A fitted model's guesses for known or invented materials (not simulated directly):

1. O$_{8}$TiZr$_{3}$ (No. 121): ML-PBE0 (remark: without LO-TO splitting) maximum zone-center phonon frequency (no LO-TO splitting) 763 cm⁻¹
2. palladium sulfide (101) with a scandium(III) sulfide (001) overlayer, coincidence cell 2: ML-r2SCAN+rVV10 with HSE06 band edges VBM of Sc$_{2}$S$_{3}$ relative to PdS -0.19 eV
3. GeTa2O7 (Pnna): ML-r2SCAN average linear thermal expansion coefficient at 300 K 2.7 ppm/°C
4. La$_{2}$Ni$_{3}$/In$_{2}$AsP(001) interface: ML-r2SCAN with HSE06 band edges (remark: this method failed a lab check) n-SBH -0.35 eV
5. non-crystalline 83HfO$_{2}$-8.8Al$_{2}$O$_{3}$-8.2Ta$_{2}$O$_{5}$ (mol%): ML-r2SCAN (remark: a learned potential made the glass) static dielectric constant ε$_{0}$ 17.8
6. SrZr2CdSnB3 (R3m): ML-r2SCAN+rVV10 rigidity modulus 64 GPa
7. (0001)-oriented CaGe$_{3}$O$_{9}$Th surface (No. 148): ML-r2SCAN VBM depth below vacuum 4.52 eV
8. non-crystalline As$_{12}$Ge$_{10}$Te$_{55}$Se$_{23}$: ML-HSE06 (remark: a learned potential made the glass) predicted band gap (tail states excluded) 1.49 eV